Predictions of a model fitted to DFT for real and hypothetical materials:

ML-r2SCAN+U predicts that NdNb2Cr3B4Mo2O23 (space group P-1) has a rigidity modulus of 83 GPa. ML-DFT-r2SCAN gives Co10Y18Ca12Ge5 (space group #99) a rigidity modulus of 27 GPa. ML-DFT-r2SCAN predicts that Bi2YNa3Se6 (space group #160) has a rigidity modulus of 23 GPa. ML-DFT-r2SCAN predicts that RhNa2RbH6 (space group #164) has a rigidity modulus of 13 GPa. ML-DFT-r2SCAN predicts that Cu2GdLaO2Te2 (space group #99) has a rigidity modulus of 31 GPa. ML-DFT-r2SCAN predicts that V8Si3Sb3Au4 (space group #10) has a rigidity modulus of 43 GPa. ML-DFT-r2SCAN gives Sr15Al6Ni3AgBi3 (space group I4/mcm) a rigidity modulus of 20 GPa. ML-DFT-r2SCAN gives Ti2ScC (space group R3m) a rigidity modulus of 55 GPa. ML-r2SCAN+rVV10 predicts that C18H15N5O (space group #2) has a rigidity modulus of 6 GPa. ML-DFT-r2SCAN gives InPt2Th2 (space group #87) a rigidity modulus of 35 GPa. ML-DFT-r2SCAN gives Ni2Cr3 (space group #71) a rigidity modulus of 87 GPa. ML-DFT-r2SCAN gives PdBi3Cu2Ba3 (space group #164) a rigidity modulus of 21 GPa. ML-r2SCAN+rVV10 gives ordered Cd0.2Zn0.8S (space group #63) a rigidity modulus of 28 GPa. ML-DFT-r2SCAN predicts that AlRhFe4 (space group #38) has a rigidity modulus of 76 GPa. ML-DFT-PBEsol gives AcThTa2B4 (space group Cccm) a rigidity modulus of 78 GPa. ML-DFT-r2SCAN gives NiCa2Ge3 (space group #111) a rigidity modulus of 38 GPa.